Approximate values: calculated results with some random noise added.

The approximate r2SCAN+rVV10 with HSE06 band edges value of the electron barrier from the substrate into the film for a hexagonal GaN(11-20)/trigonal GeO2(10-10) junction is about -0.59 eV.
For an InGaAs2(001) [zincblende (100)]/RbN3(112) junction, the approximate r2SCAN+rVV10 with HSE06 band edges electron barrier from the substrate into the film is -2.35 eV.
System: a hexagonal MoS2(0001)/KMgH3(110) junction; functional: approximate r2SCAN+rVV10 with HSE06 band edges; electron barrier from the substrate into the film: -2.3 eV.
With approximate r2SCAN+rVV10 with HSE06 band edges, the electron barrier from the substrate into the film for P4/nmm ThOTe(001) on P43212 ZnP2(001) is -1.9 eV.
According to approximate r2SCAN+rVV10 with HSE06 band edges, the electron barrier from the substrate into the film for an InAs(110)/RbCaF3(110) junction equals -2.9 eV.
Applied to P42/m PdS(110) on P63/mmc BN(0001), approximate r2SCAN+rVV10 with HSE06 band edges gives the electron barrier from the substrate into the film as about -4.8 eV.
